Learned estimates of DFT results for known or invented materials:

RhRb3O3 in Cmcm, at a temperature of 300 K by ML-r2SCAN → lattice thermal conductivity without isotope scattering 1.39 W/(m·K)
bismuth sulphide (Bi2S3) in R-3m, (0001) surface plane by ML-r2SCAN+D4 → VBM depth below vacuum 6.55 eV
I41/amd GdVO4 (100) grown on P-3m1 CaMg2Bi2 (10-11) by ML-r2SCAN+rVV10 with HSE06 band edges (remark: 4f levels left out) → valence band step from CaMg2Bi2 to GdVO4 -4.72 eV
Sc2MgTe4 in Fd-3m by ML-r2SCAN and r2SCAN+rVV10 → high-frequency dielectric constant ε∞ 8.3
Ho2TeS2 in Fddd, neutral point defect v_S, S-rich by ML-r2SCAN+rVV10 → formation energy 4.80 eV
Ca2TeSe3 in Immm by ML-HSE06 → high-frequency dielectric constant ε∞ 10.2
La(001) on TaN(001) (rock salt structure) by ML-r2SCAN+rVV10 (remark: this method failed a lab check) → work of separation (WoS) 2.20 J/m2
melt-quenched amorphous Se43Sb33Si24 by ML-r2SCAN (remark: a learned potential made the glass) → DC dielectric constant 14.1